| Crystal | Symmetry | Functional | Remark | Highest phonon wavenumber at q = 0 (without LO–TO splitting) [cm⁻¹] |
|---|---|---|---|---|
| monoclinic YSb$_{3}$(PO$_{4}$)$_{6}$ | P2 | ML-r2SCAN+U | without LO-TO splitting | 1288 |
| rhombohedral KAl(CO$_{3}$)$_{2}$ | R$\bar{3}$ | ML-r2SCAN | without LO-TO splitting | 1504 |
| monoclinic K$_{2}$AcPuO$_{6}$ | Cm | ML-PBEsol+U | without LO-TO splitting | 722 |
| triclinic BiPdF$_{6}$ | P$\bar{1}$ | ML-r2SCAN | without LO-TO splitting | 532 |
| triclinic Ni$_{2}$B$_{2}$O$_{5}$ | P$\bar{1}$ | ML-r2SCAN+U | without LO-TO splitting | 1456 |
| orthorhombic ordered Si$_{0.5}$Ge$_{0.5}$As | Pcca | ML-r2SCAN+rVV10 | without LO-TO splitting | 460 |
| orthorhombic YAgO$_{2}$ | P2$_{1}$2$_{1}$2$_{1}$ | ML-r2SCAN | without LO-TO splitting | 596 |
| monoclinic K$_{3}$Ce$_{2}$AcS$_{6}$ | C2/m | ML-r2SCAN+rVV10 | without LO-TO splitting | 257 |
| orthorhombic AgScS$_{2}$ | Pnma | ML-r2SCANh | without LO-TO splitting | 378 |
| cubic Sr$_{16}$Al$_{24}$AsO$_{48}$Se$_{3}$ | F$\bar{4}$3m | ML-r2SCAN+U | without LO-TO splitting | 950 |
| C18H17BrO2S | P-1 | ML-r2SCAN | without LO-TO splitting | 3121 |
| monoclinic Sr$_{3}$Si$_{2}$O$_{9}$ | C2/m | ML-r2SCAN | without LO-TO splitting | 1118 |
| BaZr3O4F6 | Fm-3m | ML-r2SCAN | without LO-TO splitting | 677 |
| monoclinic Ba$_{2}$FeSbO$_{6}$ | C2/m | ML-r2SCAN+U | without LO-TO splitting | 739 |
| rhombohedral CaTi$_{4}$(VO$_{4}$)$_{6}$ | R$\bar{3}$ | ML-r2SCAN | without LO-TO splitting | 1045 |
| monoclinic CsRb$_{2}$KV$_{2}$O$_{7}$ | C2/m | ML-r2SCAN | without LO-TO splitting | 925 |
| orthorhombic As | P222 | ML-r2SCAN+rVV10 | without LO-TO splitting | 273 |
| LaB3W4O16 | I41/a | ML-r2SCAN+U | without LO-TO splitting | 1083 |
| orthorhombic CaBeO$_{2}$ | P2$_{1}$2$_{1}$2$_{1}$ | ML-r2SCAN+U | without LO-TO splitting | 937 |
| monoclinic CsSrDySe$_{3}$ | P2$_{1}$/c | ML-r2SCAN | without LO-TO splitting | 187 |
| monoclinic Be$_{3}$Ga$_{2}$N$_{4}$ | C2/c | ML-r2SCAN | without LO-TO splitting | 863 |
| orthorhombic Tm(SeO$_{3}$)Cl | Pnma | ML-r2SCAN | without LO-TO splitting | 890 |
| tetragonal Sr$_{2}$Er$_{7}$Al$_{3}$Ag$_{6}$Te$_{8}$O$_{12}$ | I$\bar{4}$ | ML-r2SCAN+rVV10 | without LO-TO splitting | 744 |
| trigonal Ba$_{2}$SrS$_{3}$ | P$\bar{3}$m1 | ML-r2SCAN+rVV10 | without LO-TO splitting | 251 |